At the ML-r²SCAN+U level, ScAlSr₃O₆ in C2/c (absolute temperature 300 K) shows a lattice thermal diffusivity of 2.03 mm²/s. According to ML-DFT (r2SCAN), BaNiCO₃F₂ in P2₁2₁2 (absolute temperature 300 K) has a lattice thermal diffusivity of 0.73 mm²/s. At the ML-DFT (r2SCAN) level, Nb₂Mg₃O₈ in Cmce (absolute temperature 300 K) shows a lattice thermal diffusivity of 3.59 mm²/s. At the ML-r²SCAN+rVV10 level, Al₂Ba₆Te₈ICl in P1̄ (absolute temperature 300 K) shows a lattice thermal diffusivity of 0.48 mm²/s. According to ML-DFT (r2SCAN), Mg3Sb2O8 in Cmce (at 300 K) has a lattice thermal diffusivity of 4.1 mm²/s. According to ML-r²SCAN+U, CaV2(PO4)2 in C2/c (at 300 K) has a lattice thermal diffusivity of 1.23 mm²/s. At the ML-r²SCAN+rVV10 level, Ca₆P₃As in R3̄ (absolute temperature 300 K) shows a lattice thermal diffusivity of 2.50 mm²/s. According to ML-r²SCAN+rVV10, Al₂SrS₂Se₂ in P2₁ (absolute temperature 300 K) has a lattice thermal diffusivity of 1.21 mm²/s. According to ML-DFT (r2SCAN), UCe₆O₁₅ in P3m1 (absolute temperature 300 K) has a lattice thermal diffusivity of 1.54 mm²/s. At the ML-DFT (r2SCAN) level, Na2PtO3 in Fddd (at 300 K) shows a lattice thermal diffusivity of 4.0 mm²/s. According to ML-DFT (r2SCAN), PbInCo₃S₂ in R3̄m (absolute temperature 300 K) has a lattice thermal diffusivity of 1.59 mm²/s. At the ML-r²SCAN+rVV10 level, Sr₆P₃N in R3̄ (absolute temperature 300 K) shows a lattice thermal diffusivity of 1.99 mm²/s. At the ML-r²SCAN+rVV10 level, Rb2AgVO4 in Fddd (at 300 K) shows a lattice thermal diffusivity of 0.389 mm²/s. At the ML-r²SCAN+rVV10 level, PaTl₂NaTe₄ in P2/m (absolute temperature 300 K) shows a lattice thermal diffusivity of 0.64 mm²/s. According to ML-DFT (r2SCAN), In₈As₇NS₃₂ in P4̄ (absolute temperature 300 K) has a lattice thermal diffusivity of 0.55 mm²/s. According to ML-DFT (r2SCAN), AlLiSe₂ in P6̄2m (absolute temperature 300 K) has a lattice thermal diffusivity of 4.0 mm²/s. At the ML-DFT (r2SCAN) level, MoAgAsS in Pmn21 (at 300 K) shows a lattice thermal diffusivity of 1.55 mm²/s. At the ML-DFT (r2SCAN) level, Ca4Mn4AsP7S32 in P-3 (at 300 K) shows a lattice thermal diffusivity of 0.39 mm²/s. At the ML-r²SCAN+rVV10 level, Ra3Sr2CaTe6 in C2/m (at 300 K) shows a lattice thermal diffusivity of 3.21 mm²/s. At the ML-r²SCAN+rVV10 level, K2AsTe2 in Pnma (at 300 K) shows a lattice thermal diffusivity of 0.390 mm²/s. According to ML-r²SCAN+rVV10, HgZn2S3 in Fdd2 (at 300 K) has a lattice thermal diffusivity of 1.01 mm²/s. At the ML-DFT (r2SCAN) level, Ni₂SrBaC₂O₆F₄ in P1̄ (absolute temperature 300 K) shows a lattice thermal diffusivity of 0.67 mm²/s. At the ML-r²SCAN+rVV10 level, AuSiH₆ in P1̄ (absolute temperature 300 K) shows a lattice thermal diffusivity of 1.08 mm²/s. According to ML-r²SCAN+U, GdMoP₂O₈ in C2 (absolute temperature 300 K) has a lattice thermal diffusivity of 1.02 mm²/s. According to ML-DFT (r2SCAN), NaAgC2 in P4/mmm (at 300 K) has a lattice thermal diffusivity of 4.5 mm²/s. According to ML-r²SCAN+U, MoHfO₅ in P4/n (absolute temperature 300 K) has a lattice thermal diffusivity of 1.33 mm²/s. According to ML-DFT (r2SCAN), Sc₃LaS₆ in P2₁/m (absolute temperature 300 K) has a lattice thermal diffusivity of 1.85 mm²/s. At the ML-r²SCAN+rVV10 level, Cu₃Cd₃Al₄LiTe₉Se₂ in R3̄m (absolute temperature 300 K) shows a lattice thermal diffusivity of 1.42 mm²/s. At the ML-r²SCAN+U level, Ti2V2InO8 in P1 (at 300 K) shows a lattice thermal diffusivity of 1.59 mm²/s. According to ML-r²SCAN+rVV10, Bi₂La₄S₉ in I4̄ (absolute temperature 300 K) has a lattice thermal diffusivity of 0.64 mm²/s. According to ML-DFT (r2SCAN), PbMoLa₃F₁₅ in P1̄ (absolute temperature 300 K) has a lattice thermal diffusivity of 0.45 mm²/s. At the ML-r²SCAN+U level, WCoSr₃O₆ in C2/c (absolute temperature 300 K) shows a lattice thermal diffusivity of 1.16 mm²/s.